The (010) surface of NaN₅P₃ (No. 63) was studied in ML-RPBE, where its DFT-RPBE adsorption energy E_ads of Cl equals -0.60 eV.
Within ML-r²SCAN, the (001) surface of TiTc₃O₂C₂ (No. 38) is found to have an energy of oxygen adsorption with the regularized-restored SCAN (r²SCAN) functional of 0.42 eV.
Within ML-r²SCAN, the (001) surface of P₃Pt₆InSi₂Sb₆ (No. 63) is found to have an energy of hydrogen adsorption with the regularized-restored SCAN (r²SCAN) functional of -0.28 eV.
The (112) surface of Ti₃Mn₂Al₄Ag₃ (No. 47) was studied in ML-RPBE, where its DFT-RPBE adsorption energy E_ads of O equals -2.04 eV.
Within ML-r²SCAN, the (001) surface of CaGeAsP (No. 24) is found to have an adsorption energy of H₂O calculated with the r²SCAN functional of -0.88 eV.
The (100) surface of MgAl₂SnN₄ (No. 71) was studied in an ML model of the study of adsorption in HSE06 (starting from r2SCAN+rVV10's structures), where its S adsorption energy (HSE06) equals -0.79 eV.
The (001) surface of TmMoO₄Br (No. 12) was studied in an ML model of the study of adsorption in HSE06 (starting from r2SCAN's structures), where its adsorption energy E_ads of CO calculated with the HSE06 hybrid functional equals -0.38 eV.
The (202̄1) surface of Y₃RhAu₂Zn₃ (No. 189) was studied in an ML model of the study of adsorption in HSE06+D4 (starting from r2SCAN's structures), where its H adsorption energy (HSE06+D4) equals -0.75 eV.
Within ML-RPBE, the (011) surface of MnRh₃Sb₄ (No. 10) is found to have a DFT-RPBE adsorption energy E_ads of O of 0.96 eV.
Within ML-r²SCAN, the (101̄0) surface of TmFe₆Ir₆ (No. 191) is found to have an energy of chlorine adsorption with the regularized-restored SCAN (r²SCAN) functional of -2.25 eV.
The (010) surface of Co₂Ga₄O₉ (No. 55) was studied in an ML model of the study of adsorption in HSE06+D4 (starting from r2SCAN's structures), where its adsorption energy E_ads of OH calculated using HSE06 with the D4 dispersion correction equals 1.46 eV.
The (101̄2) surface of CeCuP (No. 194) was studied in ML-RPBE, where its DFT-RPBE adsorption energy E_ads of C equals 2.50 eV.
The (100) surface of Rh₈OGe₄ (No. 115) was studied in ML-r²SCAN, where its energy of fluorine adsorption with the regularized-restored SCAN (r²SCAN) functional equals -0.31 eV.
The (0001) surface of In2Sb2S (R-3m) was studied in ML-RPBE, where its DFT-RPBE adsorption energy E_ads of N equals 1.87 eV.
The (011̄1) surface of CaP₂ (No. 164) was studied in ML-BEEF-vdW, on RPBE's structures, where its ΔE_ads of H* (DFT, BEEF-vdW) equals 0.08 eV.
Within ML-RPBE, the (111) surface of Ni₆GaInN₂ (No. 225) is found to have an adsorption energy of OH calculated with the RPBE functional of -0.04 eV.
The (111) surface of LuNi4Ag (F-43m) was studied in an ML model of the study of adsorption in HSE06+D4 (starting from r2SCAN's structures), where its S adsorption energy (HSE06+D4) equals -2.96 eV.
Within an ML model of the study of adsorption in HSE06+D4 (starting from r2SCAN's structures), the (20-1) surface of Cs2Cu2SnO4 (C2/c) is found to have a H adsorption energy (HSE06+D4) of 0.23 eV.
The (111) surface of PrZn₂B₂ (No. 70) was studied in an ML model of the study of adsorption in HSE06+D4 (starting from r2SCAN's structures), where its Cl adsorption energy (HSE06+D4) equals -2.46 eV.
The (112) surface of Sc₃PtGa₂ (No. 123) was studied in ML-r²SCAN, where its energy of sulfur adsorption with the regularized-restored SCAN (r²SCAN) functional equals -3.12 eV.
Within ML-r²SCAN, the (110) surface of Heusler YAg₂In is found to have an energy of carbon adsorption with the regularized-restored SCAN (r²SCAN) functional of 2.42 eV.
Within an ML model of the study of adsorption in HSE06+D4 (starting from r2SCAN's structures), the (0001) surface of SbSrTe₃ (No. 148) is found to have a H adsorption energy (HSE06+D4) of 0.72 eV.
Within an ML model of the study of adsorption in HSE06+D4 (starting from r2SCAN's structures), the (0001) surface of TaN (P-6m2) is found to have an adsorption energy E_ads of CO calculated using HSE06 with the D4 dispersion correction of -2.85 eV.
The (001) surface of Ni₃Zn₄ (No. 12) was studied in ML-r²SCAN, where its adsorption energy of CH₃ calculated with the r²SCAN functional equals 0.68 eV.
The (112) surface of MgCu₃ (No. 139) was studied in an ML model of the study of adsorption in HSE06+D4 (starting from r2SCAN's structures), where its adsorption energy E_ads of H₂O calculated using HSE06 with the D4 dispersion correction equals -0.64 eV.
Within ML-RPBE, the (100) surface of Zn9Ni7Sn8 (F-43m) is found to have a DFT-RPBE adsorption energy E_ads of N of 0.79 eV.
The (101) surface of CoIrSi₄ (No. 123) was studied in ML-RPBE, where its DFT-RPBE adsorption energy E_ads of H equals -0.26 eV.
Within an ML model of the study of adsorption in HSE06 (starting from r2SCAN's structures), the (100) surface of Ca₅Au₂Ga (No. 140) is found to have an adsorption energy E_ads of OH calculated with the HSE06 hybrid functional of -2.34 eV.
Within an ML model of the study of adsorption in HSE06+D4 (starting from r2SCAN+rVV10's structures), the (112̄0) surface of Ti₃VC₂Al₂ (No. 156) is found to have an adsorption energy E_ads of CO calculated using HSE06 with the D4 dispersion correction of -2.87 eV.
The (001) surface of TiSO3 (Pnma) was studied in ML-RPBE, where its DFT-RPBE adsorption energy E_ads of H equals 0.43 eV.
The (311) surface of Cu₂₀In₃B₆ (No. 225) was studied in ML-RPBE, where its adsorption energy of CO calculated with the RPBE functional equals -0.95 eV.
The (131) surface of Ni₅Tl (No. 65) was studied in ML-RPBE, where its DFT-RPBE adsorption energy E_ads of H equals -0.49 eV.